Compound	Space group	System	Method	Remark	Result
ordered Na₀.₅Rb₀.₅BaGeTaO₆	P-4m2, tetragonal	-	ML-DFT (r2SCAN)	-	bulk modulus 160 GPa
Bi in Co at 700 K	-	-	ML-DFT (r2SCAN)	-	free energy of segregation to grain boundaries -1.1 eV
strontium selenide (SrSe₂)	I4/mcm, tetragonal	-	ML-DFT (r2SCAN)	without LO-TO splitting	highest zone-center phonon 255 cm⁻¹
amorphous Mo61Sr27La12 oxide	-	-	ML-r²SCAN+rVV10	a learned potential made the glass	Young's modulus 46 GPa
(Nb₂O₅)₀.₂₅₈(GeO₂)₀.₄₀₃(TeO₂)₀.₃₄ glass	-	-	ML-r²SCAN with HSE06's shift	a learned potential made the glass; this method failed a lab check	estimated Tauc gap 4.0 eV
Sr2AgSi	P21/m	(101) surface	ML-DFT (PBEsol)	-	work function 2.5 eV
LaAg3Al5	Cmcm	(001) surface	ML-DFT (r2SCAN)	-	work function 3.9 eV
ordered Si₄.₅Sn₁.₅Bi₂TeP₃	P-1, triclinic	-	ML-DFT (r2SCAN)	without LO-TO splitting	highest zone-center phonon 523 cm⁻¹